Estimates, from a fitted model

For each compound: ML-estimated elastic stiffness c_13 [GPa]; ML-estimated volume per atom V₀ [Å³]; ML-estimated formation enthalpy [eV/atom]; ML-estimated melting point T_m [kelvin]; ML-estimated Debye temperature [K]
Zr3Mn4Fe5Si7B2 90, 12.5, -0.59, 1777, 570
Os0.98Ir0.02 (P6_3/mmc, hexagonal) 220, 14.0, -0.04, 3256, 470
Ba5As3S12F 24, 27, -1.45, 1193, 230
Hf3Sr4O10 (I4/mmm, tetragonal) 80, 14.3, -3.64, 2704, 480
CePb5Ru 47, 27, -0.29, 1012, 140
CsI9 6.6, 47, -0.36, 414, 90
PdC 130, 11.5, 0.23, 1426, 350
SeS3 11, 26, 0.00, 391, 170
SmO2 90, 13.4, -3.27, 2402, 420
F2 2.7, 15.2, -0.22, 78.0, 160
Nb3.5775Ta1.1925Te4 (I4/m) 48, 22, -0.46, 1780, 230
FeNb8 130, 17.3, -0.02, 2071, 310
NdSeH 43, 18.4, -1.61, 1796, 320
Co2YB2C 130, 10.9, -0.49, 1937, 530
Sn1.98In0.02 36, 28, -0.04, 485, 200
Li2IrH6O6 36, 8.1, -1.26, 710, 400
Pd3In3YMg3 63, 19.6, -0.64, 1244, 250
LaPS4 31, 24, -1.34, 1345, 270
Be3Nb (R-3m, rhombohedral) 61, 10.5, -0.26, 2085, 720
BaTi0.2Mn0.8O3 62, 13.2, -2.73, 1784, 420